Machine-learning estimates, not calculations

ML-estimated r2SCAN+rVV10 run on Rh(001) on HfSi(210) (FeB structure) (remark: this method has passed no lab check, and failed one on pairs that react) finished: W_sep = 5.29 J/m^2
ML-estimated r2SCAN+rVV10 run on I4/m Ti4O5(100) deposited on I4_1/a BaMoO4(101) (remark: this method failed a lab check: work of separation) finished: W_sep = 1.38 J/m^2